ML estimates:

[ML-r²SCAN] Ca3Al4Si6 in P-3m1, No. 164, neutral missing Ca atom, Ca-rich: defect formation enthalpy ΔHf = 2.8 eV
[ML-r²SCAN] KEu4B3N6 in Im-3m, No. 229, neutral missing B atom, B-rich: defect formation enthalpy ΔHf = 3.3 eV
[ML-r²SCAN] Cu5MoO4 in C2/c, No. 15, neutral missing Mo atom, Mo-rich: defect formation enthalpy ΔHf = 2.3 eV
[ML-r²SCAN] In3Se2S2 in R-3m, No. 166, neutral missing Se atom, Se-rich: defect formation enthalpy ΔHf = 1.9 eV
[ML-r²SCAN+rVV10] Ag2GaS3 in Cc, neutral Ag vacancy, Ag-rich: defect formation enthalpy ΔHf = 1.3 eV
[ML-r²SCAN] Mg5ZnGa2 in P63/mmc, neutral Mg vacancy, Mg-rich: defect formation enthalpy ΔHf = 0.5 eV
[ML-r²SCAN] Mg6Pd2Au in P-3m1, No. 164, neutral missing Pd atom, Pd-rich: defect formation enthalpy ΔHf = 1.9 eV
[ML-r²SCAN] MgSn(BO3)2 in R-3, neutral B vacancy, B-rich: defect formation enthalpy ΔHf = 10.4 eV
[ML-r²SCAN] Ti5Rh4Cu in P4/mmm, No. 123, neutral missing Ti atom, Ti-rich: defect formation enthalpy ΔHf = 1.4 eV
[ML-r²SCAN] SrGa2O4 in P63, No. 173, neutral missing Sr atom, Sr-rich: defect formation enthalpy ΔHf = 10.4 eV
[ML-r²SCAN] Y3SeC in Pm-3m, No. 221, neutral missing C atom, C-rich: defect formation enthalpy ΔHf = 1.4 eV
[ML-r²SCAN] Sc4MoN5 in Fmmm, neutral N vacancy, N-rich: defect formation enthalpy ΔHf = 2.7 eV
[ML-r²SCAN] TaMoB2 in P21/m, No. 11, neutral missing Mo atom, Mo-rich: defect formation enthalpy ΔHf = 2.2 eV
[ML-r²SCAN] GaSi2C4P in I-42m, No. 121, neutral missing C atom, C-rich: defect formation enthalpy ΔHf = 3.0 eV
[ML-r²SCAN] NiRh in R-3m, neutral Ni vacancy, Ni-rich: defect formation enthalpy ΔHf = 1.5 eV
[ML-r²SCAN] Zn2GeO4 in Amm2, No. 38, neutral missing O atom, O-rich: defect formation enthalpy ΔHf = 3.5 eV